crystal, symmetry, case, theory, ΔE for site exchange of a nearby atom pair [eV]
HfGe, Pnma, "Hf and Ge on each other's sites, charge: 0", ML-DFT-r2SCAN, 4.79
Ba2Ca13, No. 2, "one barium and one calcium atom with their lattice sites swapped, charge: 0", ML-DFT-r2SCAN, -0.14
Ta2CSe2, No. 164, "one carbon and one selenium atom with their lattice sites swapped, charge: 0", ML-r²SCAN+rVV10, 4.72
BeSnAs2, I-42d, "Be and Sn on each other's sites, charge: 0", ML-DFT-r2SCAN, 1.00
lanthanum indium oxide (LaInO3), No. 33, "one lanthanum and one indium atom with their lattice sites swapped, charge: 0", ML-DFT-r2SCAN, 1.22
Ti5MoSn2, P42/mcm, "Mo and Ti on each other's sites, charge: 0", ML-DFT-r2SCAN, -0.01
Ca2Al2Zn2IrRh, No. 160, "one calcium and one rhodium atom with their lattice sites swapped, charge: 0", ML-DFT-r2SCAN, 2.58
indium monoantimonide (InSb), No. 216, "one indium and one antimony atom with their lattice sites swapped, charge: 0", ML-r²SCAN+rVV10, 1.83
LaPdIn, No. 189, "one indium and one palladium atom with their lattice sites swapped, charge: 0", ML-DFT-r2SCAN, 1.03
Ca6Y3Sb3WO21, P-1, "Y and Ca on each other's sites, charge: 0", ML-DFT-r2SCAN, 0.31
Sr7Ca2O9, P2/m, "Sr and Ca on each other's sites, charge: 0", ML-DFT-r2SCAN, -0.05
nickel monoantimonide (NiSb), No. 62, "one nickel and one antimony atom with their lattice sites swapped, charge: 0", ML-DFT-r2SCAN, 3.72
CaFeSn3, No. 223, "one calcium and one tin atom with their lattice sites swapped, charge: 0", ML-DFT-r2SCAN, 1.12
TiNi4O10, Pmm2, "Ti and Ni on each other's sites, charge: 0", ML-r²SCAN+U, -0.06
GeAsTe3, No. 148, "one germanium and one arsenic atom with their lattice sites swapped, charge: 0", ML-r²SCAN+rVV10, 0.75
CsK2TaTe4, I-42m, "K and Ta on each other's sites, charge: 0", ML-DFT-r2SCAN, 3.29
AgCdAlTe3, No. 81, "one cadmium and one aluminum atom with their lattice sites swapped, charge: 0", ML-DFT-r2SCAN, 0.53
ScZr6Co2, No. 71, "one scandium and one zirconium atom with their lattice sites swapped, charge: 0", ML-DFT-r2SCAN, -0.13
Mn3Fe2Br6Cl4O20, No. 14, "one bromine and one manganese atom with their lattice sites swapped, charge: 0", ML-r²SCAN+U, 1.74
MgBiO3, No. 14, "one bismuth and one magnesium atom with their lattice sites swapped, charge: 0", ML-DFT-r2SCAN, 1.18
Y5Bi2Te, No. 140, "one bismuth and one tellurium atom with their lattice sites swapped, charge: 0", ML-DFT-r2SCAN, 0.25
YFe2Co2B, No. 65, "one yttrium and one iron atom with their lattice sites swapped, charge: 0", ML-DFT-r2SCAN, 2.97
MgNi3Al9, No. 155, "one aluminum and one nickel atom with their lattice sites swapped, charge: 0", ML-DFT-r2SCAN, 1.98
Ta3W2Mo4, No. 139, "one molybdenum and one tungsten atom with their lattice sites swapped, charge: 0", ML-DFT-r2SCAN, -0.09